film of AlAs(110) on Ga2AsP(112) [zincblende (110)] by ML-r2SCAN+rVV10 (remark: this method failed a lab check) => W_sep 1.9 J m⁻²
glassy SiHfON (32.3 at.% Si, 7.6 at.% Hf, 21.1 at.% O and 39.1 at.% N) by ML-r²SCAN (remark: a learned potential made the glass) => low-frequency dielectric constant 10
cubic GeTe(100)/AlGaN2(100) [wurtzite (11-20)] junction by ML-r2SCAN+rVV10 with HSE06 band edges => valence band discontinuity ΔEv (positive if higher in GeTe) 2.7 eV
ordered Sc2CSe0.5S0.5 (P-6m2) by ML-r2SCAN+D4 => B0 128 GPa
junction between β-(AlxGa1−x)2O3 (x = 0.375) and β-AlGaO3 on a (010) β-Ga2O3 substrate by an ML model of a dielectric-dependent hybrid + spin-orbit coupling (remark: this method failed a lab check) => conduction band discontinuity ΔEc (positive if higher in β-AlGaO3) 0.3 eV
P-31m SrSb2O6(11-20) on P-3m1 SrZn2P2(10-11) by ML-r2SCAN+rVV10 with HSE06 band edges => valence band discontinuity ΔEv (positive if higher in SrSb2O6) -3.7 eV
Ta4CN3 (P63/mmc), (10-10) surface by ML-GGA-PBEsol => work function Φ 4.7 eV
bilayer Ta2AgSe4 by ML-r2SCAN+rVV10 (remark: this method failed a lab check) => work of separation W_sep 0.40 J m⁻²
CaLaZn4CuS7 (Pm) by ML-r2SCAN+rVV10 => electron band mass 0.5 m_0
Fm-3m Be2C(111) on P-421m BaS3(101) by ML-r2SCAN+rVV10 with HSE06 band edges => valence band discontinuity ΔEv (positive if higher in Be2C) 1.5 eV
AlSb/CdS0.4375Se0.1875Te0.375 on GaSb(001) by ML-HSE06 + spin-orbit coupling (remark: this method failed a lab check) => conduction band discontinuity ΔEc (positive if higher in CdS0.4375Se0.1875Te0.375) -1.1 eV
amorphous Sb16Sn18Se66 by ML-r²SCAN (remark: a learned potential made the glass) => low-frequency dielectric constant 22
K3GaCu4Pt3Rh2 (P-421m), (001) surface by ML-r²SCAN => surface energy per unit area 0.2 J m⁻²
amorphous B69Y17Zr14 oxide by ML-r²SCAN (remark: a learned potential made the glass) => low-frequency dielectric constant 9
Fe4NiGa (C2/m) by ML-r²SCAN => enthalpy of formation -0.1 eV per atom
Mg3Sb2As4 (P-3m1) by ML-r2SCAN+rVV10 => estimated band-gap energy 0.0 eV